Rough figures, taken from calculations and perturbed at random.

Approximate r²SCAN (VASP, relaxed, k points: 4) predicts the change in n-type Schottky barrier height for P substituting for Si in atomic layer 1 of the interface between amorphous Ti0.50Si0.50 and Si (site 3, coordinated by 4 Ti and 2 Si, sample 7) to be about -0.02 eV.
If approximate r2SCAN meta-GGA is used for diffusion of the Ta_Ge-Va_Ge complex in rutile germanium oxide (P4_2/mnm, #136, q=-3), the resulting highest saddle-point energy for solute jumps is about 3.73 eV.
This section concerns the As dopant occupying the Ge position at site 1, next to 1 Ti and 4 Ge, within amorphous Ti0.33(Si,Ge)0.67 in contact with Si0.5Ge0.5 (sample 2), whose change in n-type Schottky barrier height in approximate HSE06 + spin-orbit coupling is -0.18 eV.
Result for Zr migration by the vacancy mechanism in Ga2O3 (C2/m, β-phase, on Ga's site, paired with a vacancy of Ga, charge -2) (remark: r2SCAN's barrier changed by -0.36 eV from the smaller supercell to the larger, so it may not be converged in the cell's size), approximate r2SCAN meta-GGA level, activation barrier for migration along the (0 0 1) plane (upper bound): 3.03 eV.
